Estimated by a model fitted to DFT

[ML-estimated hybrid DFT (HSE06)] m-HfO2, pair made of an As-on-O substitution and a Ti-on-Hf substitution: association energy (Fermi level at the host's own trapped hole's level, energy cost of separating the pair) = -0.6 eV
[ML-predicted hybrid DFT (HSE06)] alpha-quartz O2Si, pair made of a P-on-Si substitution and a C interstitial: association energy (P_Si¹⁺ + C_i²⁺ → (P_Si–C_i)³⁺, energy cost of separating the pair) = -1.95 eV
[surrogate hybrid DFT (HSE06)] ordered Hf0.5Zr0.5O2 (#7), pair made of a Ca-on-Hf substitution and a Ge-on-Hf substitution, ordered mixed crystal: association energy (Ca_Hf²⁻ + Ge_Hf²⁻ → (Ca_Hf–Ge_Hf)⁴⁻, energy cost of separating the pair) = -0.36 eV
[ML-estimated hybrid DFT (HSE06)] c-Si, pair made of As on a lattice site and a Cr interstitial: association energy (As_Si¹⁺ + Cr_i¹⁺ → (As_Si–Cr_i)²⁺, energy cost of separating the pair) = -0.41 eV
[ML-hybrid DFT (HSE06)] α-quartz GeO2 (#152), pair made of a Cu-on-Ge substitution and a Sn-on-Ge substitution: association energy (neutral defects, energy cost of separating the pair) = 0.39 eV
[ML-estimated hybrid DFT (HSE06)] zircon-type O4SiZr, pair made of a Mn-on-Zr substitution and a H interstitial: association energy (Mn_Zr²⁻ + H_i¹⁻ → (Mn_Zr–H_i)³⁻, energy cost of separating the pair) = -0.68 eV
[ML-hybrid DFT (HSE06)] antiferrodistortive O3SrTi, pair made of a Si-on-Ti substitution and a Zr-on-Sr substitution: association energy (Si_Ti⁰ + Zr_Sr¹⁺ → (Si_Ti–Zr_Sr)¹⁺, energy cost of separating the pair) = -0.07 eV
[surrogate hybrid DFT (HSE06)] alpha-Al2O3 (R-3c), Ca on Al's site next to interstitial Cl: association energy (neutral defects, energy cost of separating the pair) = 3.28 eV
[ML-estimated hybrid DFT (HSE06)] wurtzite GaN, pair made of a Ge-on-Ga substitution and a C interstitial: association energy (Fermi level in the middle of the gap, energy cost of separating the pair) = -0.19 eV
[estimated hybrid DFT (HSE06)] rock-salt MgO, pair made of a Br-on-O substitution and a vacancy on the O sublattice: association energy (Br_O¹⁺ + V_O²⁺ → (Br_O–V_O)³⁺, energy cost of separating the pair) = -0.22 eV
[ML-predicted hybrid DFT (HSE06)] CuAu-I ordered In0.5Ga0.5As (#115), pair made of a C-on-As substitution and a Zr-on-In substitution, ordered mixed crystal: association energy (neutral defects, energy cost of separating the pair) = 1 eV
[ML-hybrid DFT (HSE06)] zircon-type HfO4Si, pair made of a F-on-O substitution and a Fe-on-Si substitution: association energy (F_O¹⁺ + Fe_Si⁰ → (F_O–Fe_Si)¹⁺, energy cost of separating the pair) = 0.54 eV
[ML-estimated hybrid DFT (HSE06)] cubic In2O3, pair made of a Be-on-In substitution and a Na-on-In substitution: association energy (Be_In⁰ + Na_In²⁻ → (Be_In–Na_In)²⁻, energy cost of separating the pair) = 0.57 eV
[ML-predicted hybrid DFT (HSE06)] monoclinic O2Zr, pair made of a Ba-on-Zr substitution and a N-on-O substitution: association energy (neutral defects, energy cost of separating the pair) = 2.57 eV
[ML-predicted hybrid DFT (HSE06)] 3C-SiC (F-43m), Al on Si's site next to interstitial Cr: association energy (Al_Si¹⁻ + Cr_i²⁺ → (Al_Si–Cr_i)¹⁺, energy cost of separating the pair) = 1.43 eV
[estimated hybrid DFT (HSE06)] cubic AsB, pair made of a Sb-on-B substitution and a Ta-on-B substitution: association energy (Fermi level at the valence band maximum, energy cost of separating the pair) = -1.37 eV